Estimated by a model fitted to DFT

crystal & theory & remark & W$_{sep}$ [J/m^2] \\
\hline
NiAl(110) on Si2N2O(010) (sinoite structure) & surrogate r²SCAN+rVV10 & this method failed its lab check & 1.98 \\
P6/mmm HfB$_{2}$(0001) grown on Pnma YAlO$_{3}$(001) & surrogate r²SCAN+rVV10 & this method failed a lab check: work of separation & 2.42 \\